| formula | functional | remark | refractive index at 633 nm |
|---|---|---|---|
| amorphous Al₀.₆Si₀.₂₁B₀.₁₉O₀.₆₄₂N₀.₆₄₂ | ML-r2SCAN with HSE06's shift | a learned potential made the glass; this method failed a lab check | 1.836 |
| amorphous 87.6HfO₂-12.4Ta₂O₅ (mol%) | ML-r2SCAN with HSE06's shift | a learned potential made the glass; this method failed a lab check | 2.111 |
| amorphous Si92Ba8 oxynitride with 70% N | ML-r2SCAN with HSE06's shift | a learned potential made the glass; this method failed a lab check | 1.880 |
| amorphous Al₀.₆₈Zn₀.₃₂O₀.₆₅₆N₀.₄₅₆ | ML-r2SCAN with HSE06's shift | a learned potential made the glass; this method failed a lab check | 1.947 |
| amorphous 57.1ZnO-33GeO₂-4.9Ga₂O₃-4.9Al₂O₃ (mol%) | ML-r2SCAN with HSE06's shift | a learned potential made the glass; this method failed a lab check | 1.865 |
| amorphous 49.7TiO₂-24.2Nb₂O₅-26.1ZrO₂ (mol%) | ML-r2SCAN with HSE06's shift | a learned potential made the glass; this method failed a lab check | 2.284 |
| amorphous Al₀.₈₄Hf₀.₁₆O₀.₆₉₄N₀.₅₉₁ | ML-r2SCAN with HSE06's shift | a learned potential made the glass; this method failed a lab check | 1.985 |
| amorphous 61HfO₂-35SiO₂-4GeO₂ (mol%) | ML-r2SCAN with HSE06's shift | a learned potential made the glass; this method failed a lab check | 1.855 |
| amorphous 37TeO₂-34SiO₂-29ZrO₂ (mol%) | ML-r2SCAN with HSE06's shift | a learned potential made the glass; this method failed a lab check | 1.910 |
| amorphous Si₀.₈₆Ca₀.₁₄O₀.₉₈₉N₀.₅₈₁ | ML-r2SCAN with HSE06's shift | a learned potential made the glass; this method failed a lab check | 1.716 |
| amorphous 39.2Y₂O₃-27.5In₂O₃-33.3GeO₂ (mol%) | ML-r2SCAN with HSE06's shift | a learned potential made the glass; this method failed a lab check | 1.983 |
| amorphous Ta39Ti35Ge26 oxide | ML-r2SCAN with HSE06's shift | a learned potential made the glass; this method failed a lab check | 2.070 |